Task: estimate the ML-RPBE result for the (001) facet of lanthanum gold germanide (La4AuGe3) (Pmm2).
Answer: adsorption energy of atomic nitrogen at the GGA-RPBE level -0.83 eV

Q: What does an ML model of the study of adsorption in HSE06+D4 (starting from r2SCAN+rVV10's structures) give for rhenium triiodide(110) surface (I213)?
A: The E_ads of CO (HSE06+D4) is -0.62 eV.

Task: estimate the ML-BEEF-vdW, on RPBE's structures result for the (10-12) surface of Ga3W6N4 (P-6m2).
Answer: ΔE_ads of O* (DFT, BEEF-vdW) -1.61 eV

Task: estimate the ML-DFT (r2SCAN) result for SnZn2SiP4(100) surface (I-4).
Answer: H2O adsorption energy (r2SCAN) -0.73 eV

Task: estimate the ML-DFT (r2SCAN) result for the (110) surface of C7H6N6O6 (P-1).
Answer: OOH adsorption energy (r2SCAN) 4.56 eV

Q: What does an ML model of the study of adsorption in HSE06+D4 (starting from r2SCAN's structures) give for the (0001) facet of titanium vanadium silver boride (Ti3V6Ag2B16) (R-3m)?
A: The E_ads of H2O (HSE06+D4) is -0.52 eV.

Q: What does an ML model of the study of adsorption in HSE06+D4 (starting from r2SCAN's structures) give for the (001) surface of RbK6Mo3O13 (P-1)?
A: The E_ads of OH (HSE06+D4) is 1.11 eV.

Task: estimate the ML-RPBE result for Sc3P2S(001) surface (Immm).
Answer: adsorption energy of atomic sulfur at the GGA-RPBE level -0.63 eV

Task: estimate the ML-DFT (r2SCAN) result for the (0001) surface of NaTi12B6S6V6 (P-62m).
Answer: E_ads(F) from r2SCAN -2.07 eV

Q: What does ML-RPBE give for the (310) surface of Mg2Al2Ni4Pd5 (I4/mmm)?
A: The adsorption energy of atomic hydrogen at the GGA-RPBE level is -0.52 eV.

Q: What does ML-RPBE give for Ir2Mo2SeO12(001) surface (P-4m2)?
A: The adsorption energy of atomic nitrogen at the GGA-RPBE level is 2.11 eV.

Task: estimate the ML model of the study of adsorption in HSE06+D4 (starting from r2SCAN+rVV10's structures) result for the (10-11) facet of Cs-Au-Zn compound CsAu2Zn (R-3m).
Answer: energy of adsorption of sulfur from D4-corrected HSE06 -1.20 eV

Q: What does an ML model of the study of adsorption in HSE06 (starting from r2SCAN's structures) give for HfTi2InK2Se8(100) surface (C2/m)?
A: The hybrid-DFT (HSE06) adsorption energy for *H is 0.39 eV.

Task: estimate the ML-DFT (r2SCAN) result for the (210) facet of niobium palladium germanide (NbPdGe) (Pnma).
Answer: E_ads(H) from r2SCAN -0.63 eV

Task: estimate the ML-RPBE result for the (112) facet of platinum aluminum germanide (Pt5AlGe) (P4/mmm).
Answer: E_ads of H2O (RPBE) -0.39 eV

Task: estimate the ML model of the study of adsorption in HSE06+D4 (starting from r2SCAN+rVV10's structures) result for the (101) facet of barium lanthanum gold sulfide (BaLaAuS3) (Pnma).
Answer: energy of adsorption of oxygen from D4-corrected HSE06 1.01 eV

Q: What does ML-RPBE give for the (110) surface of Mn5CuGa4 (P4/mmm)?
A: The adsorption energy of atomic hydrogen at the GGA-RPBE level is -0.23 eV.

Task: estimate the ML model of the study of adsorption in HSE06 (starting from r2SCAN's structures) result for the (11-20) surface of Ti2Co3Si (P63/mmc).
Answer: HCOO adsorption energy (HSE06) -3.22 eV

Q: What does ML-RPBE give for W3SiN6(10-12) surface (P-6m2)?
A: The adsorption energy of atomic hydrogen at the GGA-RPBE level is -1.17 eV.

Task: estimate the ML-DFT (r2SCAN) result for the (001) facet of Pd-Cu-Ni-Hg compound Pd8CuNi5Hg2 (C2/m).
Answer: E_ads(H) from r2SCAN -0.12 eV

Q: What does an ML model of the study of adsorption in HSE06 (starting from r2SCAN's structures) give for the (101) facet of zirconium copper silicide (ZrCu14Si) (P4/mmm)?
A: The hybrid-DFT (HSE06) adsorption energy for *F is -1.44 eV.

Task: estimate the ML-DFT (r2SCAN) result for the (0001) facet of Tc-Fe compound TcFe5 (P-3m1).
Answer: NH3 adsorption energy (r2SCAN) -0.98 eV

Q: What does ML-RPBE give for the (01-12) facet of Dy-Cu-Al compound Dy2CuAl3 (R-3m)?
A: The adsorption energy of atomic carbon at the GGA-RPBE level is 1.79 eV.

Q: What does ML-RPBE give for the (001) facet of yttrium titanium aluminum nitride (YTi6AlN2) (I4mm)?
A: The E_ads of OH (RPBE) is -1.96 eV.

Task: estimate the ML model of the study of adsorption in HSE06+D4 (starting from r2SCAN's structures) result for the (010) facet of zirconium nitride (Zr4N) (Cmce).
Answer: energy of adsorption of hydrogen from D4-corrected HSE06 -1.23 eV

Task: estimate the ML-RPBE result for the (110) facet of Co-Mn-In compound Co2MnIn (Fm-3m).
Answer: adsorption energy of atomic sulfur at the GGA-RPBE level -2.29 eV

Task: estimate the ML model of the study of adsorption in HSE06+D4 (starting from r2SCAN's structures) result for Hf2N2Te(10-10) surface (P-3m1).
Answer: energy of adsorption of hydrogen from D4-corrected HSE06 -0.13 eV

Q: What does an ML model of the study of adsorption in HSE06 (starting from r2SCAN's structures) give for the (20-1) facet of Sr-Pd-Sn compound Sr3PdSn3 (C2/m)?
A: The hybrid-DFT (HSE06) adsorption energy for *H is -0.17 eV.

Q: What does an ML model of the study of adsorption in HSE06+D4 (starting from r2SCAN's structures) give for the (111) surface of MgBaIn (F-43m)?
A: The energy of adsorption of hydrogen from D4-corrected HSE06 is -0.47 eV.

Q: What does an ML model of the study of adsorption in HSE06+D4 (starting from r2SCAN's structures) give for the (100) surface of Rh9Zr2Ge (P4/mmm)?
A: The energy of adsorption of chlorine from D4-corrected HSE06 is -2.11 eV.

Q: What does ML-DFT (r2SCAN) give for dinickel germanide(11-20) surface (P63/mmc)?
A: The E_ads(H) from r2SCAN is -0.60 eV.

Task: estimate the ML model of the study of adsorption in HSE06 (starting from r2SCAN+rVV10's structures) result for Ga2BaS2Se2(011) surface (Cccm).
Answer: hybrid-DFT (HSE06) adsorption energy for *S 0.40 eV